Properties predicted by machine learning for real and hypothetical materials

Calculations on Ta2Hf2C3N (P4/mmm, No. 123) with ML-r²SCAN yield a formation energy from the elements of -1.09 eV atom⁻¹.
With ML-r²SCAN, we obtain for Zr4Bi3Sb3Pt2 (Cmcm, No. 63) a formation energy from the elements of -0.67 eV atom⁻¹.